Output of a DFT surrogate for possibly hypothetical materials (not calculations)

amorphous Al-Ge-Bi-O (cation ratio Al:Ge:Bi = 90:6:4) was studied in ML-DFT-r2SCAN (remark: a learned potential made the glass), where its low-frequency dielectric constant equals 9.2.
Within ML-DFT-r2SCAN, BaNd2S4 [Pnma] is found to have an E_form of -2.46 eV/atom.
gold monosulfide [No. 162] was studied in ML-DFT-r2SCAN, where its E_form equals -0.05 eV/atom.
Ba2EuNbO6 [No. 115] (T = 300 K) was studied in ML-DFT-r2SCAN, where its lattice thermal conductivity κ_pure of isotopically pure material equals 1.79 W/(m K).
Within ML-r2SCAN+D3, amorphous S-Se-As (23 at.% Se and 8 at.% As, balance S) (remark: a learned potential made the glass) is found to have a ΔEf of 0.05 eV/atom.
Cu2TcI6 [No. 148] was studied in ML-r2SCAN+rVV10, where its predicted bandgap equals 0.59 eV.
Y3Pt4Al4 [No. 71] was studied in ML-DFT-r2SCAN, where its predicted bandgap equals 0.00 eV.
Within ML-r2SCAN+rVV10 with HSE06 band edges, Ta2Se/phosphorene monolayer (remark: this method failed a lab check) is found to have a barrier height ΦBn of 0.31 eV.
Within ML-r2SCAN+U and HSE06, Ca4CoRe2O12 [R-3m] is found to have an εs of 26.0.
Within ML-r2SCAN+U and HSE06, NbVF5 [No. 15] is found to have an εs of 5.33.
A (100)-oriented surface of sinnerite (Cu6As4S9) (from the bulk band edges) was studied in ML-DFT-HSE06, where its ionisation energy equals 5.37 eV.
Ca2LaNbO6 [No. 7] was studied in ML-r2SCAN+rVV10, where its bulk elastic modulus equals 140 GPa.